# Surrogate-model predictions for possibly hypothetical materials

When Rb3KCd2Br8 in P-3m1 is calculated with ML-r2SCAN+rVV10, the distance to the next valence band is 0.001 eV.